Estimates for ideal, clean interfaces

ML-r²SCAN+rVV10 gives hexagonal Zr$_{5}$Al$_{3}$C(10$\bar{1}$0) grown on tetragonal BiOI(001) (remark: this method failed a lab check: work of separation) a W$_{sep}$ of 0.61 J/m2.
ML-r²SCAN+rVV10 gives tetragonal CoSn$_{2}$(100) grown on cubic NaCl(110) (remark: this method failed a lab check: work of separation) a W$_{sep}$ of 0.31 J/m2.
ML-r²SCAN+rVV10 predicts that Pnma PtGe(001) on I41/a ZrGeO4(103) (remark: this method failed a lab check: work of separation) has a W$_{sep}$ of 1.36 J/m2.
ML-r²SCAN+rVV10 gives tetragonal Zr$_{3}$Te(110) grown on body-centered tetragonal In(101) a W$_{sep}$ of 3.13 J/m2.
ML-r²SCAN+rVV10 predicts that Fm-3m YH2(110) on Pnnm Pd2B(010) has a W$_{sep}$ of 2.42 J/m2.
ML-r²SCAN+rVV10 gives cubic TiN(100) grown on cubic TiIr$_{3}$(100) a W$_{sep}$ of 2.93 J/m2.
ML-r²SCAN+rVV10 predicts that tetragonal FePt(001) grown on cubic GaSb(100) (remark: this method failed a lab check: work of separation) has a W$_{sep}$ of 3.02 J/m2.
ML-r²SCAN+rVV10 predicts that tetragonal NbP(001) grown on hexagonal ZnO(10$\bar{1}$0) (remark: this method failed a lab check: work of separation) has a W$_{sep}$ of 2.49 J/m2.
ML-r²SCAN+rVV10 gives R-3m B6As(10-11) on F-43m ScPtSb(110) a W$_{sep}$ of 2.37 J/m2.
ML-r²SCAN+rVV10 gives orthorhombic Bi$_{2}$TeO$_{5}$(100) grown on tetragonal Sr$_{3}$Ti$_{2}$O$_{7}$(001) a W$_{sep}$ of 0.96 J/m2.
ML-r²SCAN+rVV10 predicts that cubic BaMoO$_{3}$(100) grown on rhombohedral LiPb(10$\bar{1}$1) has a W$_{sep}$ of 1.72 J/m2.
ML-r²SCAN+rVV10 gives hexagonal Nb$_{4}$AlC$_{3}$(0001) grown on hexagonal LiO(0001) (remark: this method failed a lab check: work of separation) a W$_{sep}$ of 9 J/m2.
ML-r²SCAN+rVV10 gives CsCl-type NdZn(111) grown on cubic LaB$_{6}$(111) a W$_{sep}$ of 2.17 J/m2.
ML-r²SCAN+rVV10 gives orthorhombic Nb$_{2}$B$_{3}$(111) grown on monoclinic Nb$_{2}$Se$_{3}$(10$\bar{1}$) a W$_{sep}$ of 1.32 J/m2.
ML-r²SCAN+rVV10 predicts that orthorhombic CaAg(010) grown on cubic HfO$_{2}$(111) (remark: this method failed a lab check: work of separation) has a W$_{sep}$ of 1.02 J/m2.
ML-r²SCAN+rVV10 gives cubic Ir(111) grown on cubic PtSn$_{2}$(110) a W$_{sep}$ of 2.91 J/m2.
ML-r²SCAN+rVV10 gives hexagonal Ti(0001) grown on orthorhombic PtGe$_{2}$(010) a W$_{sep}$ of 3.58 J/m2.
ML-r²SCAN+rVV10 gives P63/mmc PtSb(10-10) on R-3m RbLuO2(0001) (remark: this method failed a lab check: work of separation) a W$_{sep}$ of 0.55 J/m2.
ML-r²SCAN+rVV10 predicts that the interface between Sr(001) and TiSi(001) (remark: this method has passed no lab check, and failed one on pairs that react) has a W$_{sep}$ of 1.38 J/m2.
ML-r²SCAN+rVV10 gives tetragonal NbAs(101) grown on tetragonal PrOI(001) (remark: this method failed a lab check: work of separation) a W$_{sep}$ of 0.29 J/m2.
ML-r²SCAN+rVV10 gives cubic LaMg$_{2}$(111) grown on rutile RuO$_{2}$(110) a W$_{sep}$ of 5.03 J/m2.
ML-r²SCAN+rVV10 gives hexagonal YGa$_{2}$(0001) grown on C40 TaGe$_{2}$(10$\bar{1}$1) a W$_{sep}$ of 3.05 J/m2.
ML-r²SCAN+rVV10 predicts that tetragonal Ba$_{2}$SnO$_{4}$(001) grown on cubic SiC$_{2}$N$_{4}$(100) has a W$_{sep}$ of 0.62 J/m2.
ML-r²SCAN+rVV10 gives bcc Cr(111) grown on rutile RuO$_{2}$(101) a W$_{sep}$ of 4.52 J/m2.
ML-r²SCAN+rVV10 gives cubic ZrN(100) grown on cubic BN(100) (remark: this method failed a lab check: work of separation) a W$_{sep}$ of 2.66 J/m2.
ML-r²SCAN+rVV10 predicts that trigonal ZrTe$_{2}$(0001) grown on cubic V$_{3}$Ge(111) has a W$_{sep}$ of 2.24 J/m2.
ML-r²SCAN+rVV10 gives Ce(111) on NbB(010) (CrB structure) (remark: this method has passed no lab check, and failed one on pairs that react) a W$_{sep}$ of 3.42 J/m2.
ML-r²SCAN+rVV10 predicts that hexagonal PtSn(10$\bar{1}$0) grown on orthorhombic P(010) (remark: this method failed a lab check: work of separation) has a W$_{sep}$ of 0.55 J/m2.
ML-r²SCAN+rVV10 gives Im-3m V(100) on R-3m KNdTe2(0001) (remark: this method failed a lab check: work of separation) a W$_{sep}$ of 0.36 J/m2.
ML-r²SCAN+rVV10 gives tetragonal Ir$_{3}$Si(101) grown on bcc K(110) a W$_{sep}$ of 1.47 J/m2.
ML-r²SCAN+rVV10 predicts that tetragonal Ba$_{2}$ZnN$_{2}$(110) grown on orthorhombic CaBr$_{2}$(010) has a W$_{sep}$ of 0.62 J/m2.
ML-r²SCAN+rVV10 gives tetragonal ZrAl$_{3}$(001) grown on α-Ge$_{3}$N$_{4}$(10$\bar{1}$0) (remark: this method failed a lab check: work of separation) a W$_{sep}$ of 2.67 J/m2.